Estimates for ideal, clean interfaces

According to ML-estimated r2SCAN+rVV10, P63/mmc Pt2Si3(10-10) on Cmcm Pd3Te2(010) has a work of separation W$_{sep}$ of 2.03 J m-2. At the ML-estimated r2SCAN+rVV10 level, the bcc W (100)/cubic TiIr$_3$ (111) interface shows a work of separation W$_{sep}$ of 5.59 J m-2. At the ML-estimated r2SCAN+rVV10 level, the hexagonal ZnS (0001)A/trigonal Ge$_2$Sb$_2$Te$_5$ (0001) interface shows a work of separation W$_{sep}$ of 0.29 J m-2. At the ML-estimated r2SCAN+rVV10 level, the B2 TiTc (111)/hexagonal CdS (0001)A interface (remark: this method failed a lab check: work of separation) shows a work of separation W$_{sep}$ of 3.04 J m-2. At the ML-estimated r2SCAN+rVV10 level, the tetragonal SrHBr (001)/trigonal Hf$_2$N$_2$S (0001) interface shows a work of separation W$_{sep}$ of 0.31 J m-2. At the ML-estimated r2SCAN+rVV10 level, the TaN (11$\bar{2}$0) [P$\bar{6}$m2]/chalcopyrite AgGaTe$_2$ (101) interface (remark: this method failed a lab check: work of separation) shows a work of separation W$_{sep}$ of 1.74 J m-2. According to ML-estimated r2SCAN+rVV10, P63/mmc Pm(0001) on C2/m Nb6C5(11-1) has a work of separation W$_{sep}$ of 3.22 J m-2. At the ML-estimated r2SCAN+rVV10 level, the monoclinic MoO$_2$ (010)/fcc Al (100) interface shows a work of separation W$_{sep}$ of 2.51 J m-2. At the ML-estimated r2SCAN+rVV10 level, the cubic ZrN (100)/tetragonal Zr$_3$GeO$_8$ (001) interface (remark: this method failed a lab check: work of separation) shows a work of separation W$_{sep}$ of 2.26 J m-2. At the ML-estimated r2SCAN+rVV10 level, the cubic ScPt (110)/hexagonal Hf$_5$Si$_3$ (10$\bar{1}$0) interface shows a work of separation W$_{sep}$ of 3.57 J m-2. According to ML-estimated r2SCAN+rVV10, Cmcm YGe3(010) on I4/m Zr5Te4(110) has a work of separation W$_{sep}$ of 1.51 J m-2. At the ML-estimated r2SCAN+rVV10 level, Pm-3m ScRh3(110) on Im-3m W(110) shows a work of separation W$_{sep}$ of 5.39 J m-2. At the ML-estimated r2SCAN+rVV10 level, Pnnm Zr2Se(100) on Pm-3m VRh3(100) shows a work of separation W$_{sep}$ of 3.48 J m-2. According to ML-estimated r2SCAN+rVV10, Pbcn AlTaO4(010) on P42/mnm SnO2(100) has a work of separation W$_{sep}$ of 1.04 J m-2. According to ML-estimated r2SCAN+rVV10, the α2-Ti$_3$Al (0001)/hexagonal Hf$_3$Al$_3$C$_5$ (0001) interface has a work of separation W$_{sep}$ of 3.38 J m-2. According to ML-estimated r2SCAN+rVV10, R-3 CrCl3(0001) on P63/mmc K3Sb(0001) has a work of separation W$_{sep}$ of 0.31 J m-2.